Estimates for ideal, clean interfaces

| Formula | Method | Remark | Interfacial work of separation [J/m2] |
|---|---|---|---|
| LiRhO<sub>2</sub>(0001)/Zr<sub>2</sub>N<sub>2</sub>S(0001) | ML-predicted r²SCAN+rVV10 | - | 0.8 |
| P21/m V2O5(001) on I41/a HfGeO4(112) | ML-predicted r²SCAN+rVV10 | - | 0.59 |
| NaMgAs(001)/CaSe(100) | ML-predicted r²SCAN+rVV10 | - | 0.73 |
| Ho(10-10)/B<sub>2</sub>O<sub>3</sub>(01-11) | ML-predicted r²SCAN+rVV10 | this method failed a lab check: work of separation | 1.33 |